1. orthorhombic LaMgCu2IrPd (Cmc2_1, orthorhombic): ML-DFT-r2SCAN modulus of elasticity in tension 102 GPa
2. orthorhombic ZrHf6Cu6 (Immm, orthorhombic): ML-DFT-r2SCAN modulus of elasticity in tension 136 GPa
3. monoclinic Tm2Mo3Si4 (C2/c, monoclinic): ML-DFT-r2SCAN modulus of elasticity in tension 268 GPa
4. orthorhombic RbTa3O8 (Immm, orthorhombic): ML-DFT-r2SCAN modulus of elasticity in tension 126 GPa